# Learned estimates of DFT results for real and hypothetical materials (not first-principles results)

formula & symmetry & theory & shear modulus [GPa] \\
\hline
InGa$_{2}$AsSe$_{3}$ & Pmm2 & ML-r2SCAN+rVV10 & 23 \\
C6H6AlCrO4 & P21/c & ML-r2SCAN+rVV10 & 9 \\
SbIrS$_{3}$ & P2$_{1}$/c & ML-r2SCAN+rVV10 & 32 \\
Sr2ThNb2MoO12 & C2/c & ML-r²SCAN & 36 \\